Machine-learning estimates

monolayer BiOCl on Tl(0001) by ML-r2SCAN+rVV10 with HSE06 band edges (remark: this method failed a lab check) → electron barrier -0.4 eV